# Machine-learning estimates for known or invented materials

- tetragonal Ag6 Se2 Te1 (space group No. 136): ML-DFT-HSE06 predicted band gap 0.21 eV
- monoclinic Rh2 Ti1 Y2 (space group No. 15): ML-DFT-r2SCAN plasma frequency 2.34 eV